Learned estimates of DFT results for real and hypothetical materials (not calculations).

Within ML-r²SCAN+rVV10, TiN(100) on Ta3S2(010) (remark: this method failed a lab check) is found to have a work of separation of 0.8 J m-2.